{"formula": "CaSnSe3", "sg": "R-3, #148", "case": "vacancy on the Se sublattice (V_Se)", "xc": "ML-DD-RSH-CAM", "remark": "further charges may be stable", "transition level above valence band (+1/0) [eV]": 1.4}
{"formula": "interface of Si1−xGex (x = 0.84375) with Cd0.375Mg0.625S0.625Se0.375 on a (001) Si0.4375Ge0.5625 substrate", "xc": "ML-HSE06 with spin–orbit coupling", "remark": "this method failed a lab check", "hole barrier from the first layer into the second [eV]": 2.1}
{"formula": "non-crystalline titanium gallium aluminum oxide (Ga/(Ti+Ga+Al) = 0.26, Al/(Ti+Ga+Al) = 0.05)", "xc": "ML-r2SCAN with HSE06's shift", "remark": "a learned potential made the glass; this method failed a lab check", "estimated Tauc gap [eV]": 4.1}
{"formula": "CsLiIn12Al2", "sg": "P-3m1, #164", "xc": "ML-r2SCAN+rVV10", "bulk modulus [GPa]": 36}
{"formula": "amorphous Mo55Al45 oxide", "xc": "ML-r2SCAN+rVV10", "remark": "a learned potential made the glass", "density [g/cm³]": 4.2}
{"formula": "Bi3Ga5O12", "sg": "Ia-3d, #230", "case": "substitutional N on the O site (N_O)", "xc": "ML-r2SCAN with HSE06 band edges", "remark": "further charges may be stable", "transition level above valence band (+1/0) [eV]": 0.6}
{"formula": "(101)-oriented La2Te4Ga3 surface", "sg": "Cmce, #64", "xc": "ML-DFT (r2SCAN)", "surface energy [J/m2]": 0.4}
{"formula": "non-crystalline Se-Hf-Sr (14 at.% Hf and 12 at.% Sr, balance Se)", "xc": "ML-r2SCAN+rVV10", "remark": "a learned potential made the glass", "formation energy [eV/atom]": -0.9}
{"formula": "Sr5Zn2Si4Sb2Te4", "sg": "P21, #4", "xc": "ML-G0W0 with spin-orbit coupling", "estimated band gap [eV]": 1.3}
{"formula": "cubic TiPtGe(100) with a MAX-phase Zr2InN(0001) overlayer", "xc": "ML-r2SCAN+rVV10", "remark": "this method failed a lab check", "work of separation [J/m²]": 3.7}
{"formula": "Sc4CSe4", "sg": "Cmc21, #36", "case": "Se antisite on the C site (Se_C)", "xc": "ML-hybrid DFT (HSE06)", "remark": "further charges may be stable", "transition level above valence band (0/-1) [eV]": 1.4}
{"formula": "Sr3ZrSi2O9", "sg": "P21/c, #14", "xc": "ML-hybrid DFT (HSE06)", "electronic permittivity": 3.0}
{"formula": "NiIrCu2", "sg": "C2/m, #12", "xc": "ML-DFT (r2SCAN)", "plasma frequency [eV]": 5.0}
{"formula": "face-centered cubic Pt(111) deposited on Nowotny–Juza LiZnN(110)", "xc": "ML-r2SCAN+rVV10 with HSE06 band edges", "remark": "this method failed a lab check", "electron barrier [eV]": 0.8}
{"formula": "Hf2Ni2Mo", "sg": "R3, #146", "xc": "ML-DFT (r2SCAN)", "estimated band gap [eV]": 0.0}
{"formula": "Bi8Mn7S15", "sg": "Pm", "case": "(001) surface", "xc": "ML-RPBE", "adsorption energy of S by RPBE [eV]": 0.0}